Q: What does ML-DFT (r2SCAN) give for amorphous Co83Ga10B7 alloy (at.%) (remark: a learned potential made the glass)?
A: The formation energy is 0.1 eV/atom.

Q: What does ML-DFT (r2SCAN) give for CdSi3Ag6Hg2Se3S9 [P2_1]?
A: The formation energy is -0.4 eV/atom.

Q: What does ML-DFT (r2SCAN) give for RhGa2Pd6 [P-62m]?
A: The plasma frequency is 3.9 eV.

Q: What does ML-hybrid DFT (HSE06) give for a substitutional N impurity at the O site in LiGaW2O8 [P2/c] (remark: further charges may be stable)?
A: The transition level above valence band (0/-1) is 2.0 eV.